CaSr2Ag2Al7 in P2/m by ML-r2SCAN → G 39.4 GPa
ZnGa2Se4 in I-4, Fe on Ga's site by ML-HSE06 (remark: further charges may be stable) → E(1+/0) - E_VBM 0.01 eV
Rb4Al2S5 in Pna21 by ML-r2SCAN+rVV10 → estimated electronic band gap 3.57 eV
FeB-type ZrGe(001) on a cubic BaSnO3(110) substrate by ML-r2SCAN+rVV10 with HSE06 band edges (remark: this method failed a lab check) → Schottky barrier Φ_n -0.60 eV
ZrBi2CaS6 in No. 150 by ML-r2SCAN → static k value 40.7
NaGaS2 in I-42d, (110) surface by ML-r2SCAN → ionization potential (IP) 6.04 eV
γ-SbCu3S3 by ML-DD-r2SCANH with spin-orbit coupling → estimated electronic band gap 1.76 eV
GeTa2O7 (101) surface in No. 15 by ML-r2SCAN → H adsorption energy (r2SCAN) 0.06 eV